Within ML-r2SCAN, the (1 0 5) surface of Be2 Ge2 Nd1 (space group I4/mmm) is found to have a surface energy per unit area of 0.8 J m⁻².

Within ML-r2SCAN, Cd4 F6 O1 (space group P6$_{3}$mc) is found to have a m$_{h}$ of 9 m0.

Au2 In1 Mn1 Se4 (space group I$\bar{4}$) was studied in ML-r2SCAN+rVV10 (remark: without LO-TO splitting), where its highest Γ-point phonon frequency equals 227 1/cm.

Within ML-r2SCAN, the (10$\bar{1}$4) surface of Ni3 O4 Pd1 (space group R$\bar{3}$m) is found to have a surface energy per unit area of 1.1 J m⁻².

a largely disordered BeSc/a-HfO$_{2}$ gate stack was studied in ML-r2SCAN (remark: a learned potential made the glass), where its unrelaxed interfacial separation energy per unit area equals 4.2 J m⁻².

Within ML-r2SCAN, Bi1 La3 O7 (space group Cmcm) is found to have an isotope-pure κ$_{ph}$ at T = 300 K, averaged over directions (BTE, r2SCAN) of 2.9 W/m·K.

The (0001) surface of Ag2 O6 Te1 Zr1 (space group P$\bar{3}$1c) was studied in an ML model of the study of adsorption in HSE06 (starting from r2SCAN's structures), where its adsorption energy E$_{ads}$ of H$_{2}$O calculated with the HSE06 hybrid functional equals -0.5 eV.

The (011) surface of Rb16Hg7ZnCl8Br24 (space group Cm) was studied in ML-r2SCAN, where its surface energy per unit area equals 0.1 J m⁻².

Au1 Fe1 Nd1 (space group P6$_{3}$mc) was studied in ML-r2SCAN, where its elastic shear modulus equals 26 GPa.

Ta$_{3}$Sn on Ge(110) was studied in ML-r2SCAN, where its specific interface energy γ$_{i}$ equals 0.7 J m⁻².

Within ML-r2SCAN, the (0 0 1) surface of C3 Re4 (space group P4$_{1}$22) is found to have a surface energy per unit area of 3.0 J m⁻².

Within ML-r2SCAN+rVV10, the B-terminated AlB$_{2}$(0001)/CuPd(110) interface (remark: this method failed a lab check) is found to have a separation work of 3.6 J m⁻².